Machine-learning estimates, not calculations

[estimated HSE] wurtzite GaN in P63mc, interstitial H next to interstitial Ni: complex binding energy for H_i (q = +1) + Ni_i (q = +1) ⇌ (H_i–Ni_i) (q = +2) (isolated defects minus complex) = -0.34 eV
[surrogate HSE] 4H-SiC, complex of Si-site Au and Si-site Ge (Au_Si–Ge_Si): complex binding energy for Au_Si (q = -3) + Ge_Si (q = 0) ⇌ (Au_Si–Ge_Si) (q = -3) (isolated defects minus complex) = -0.11 eV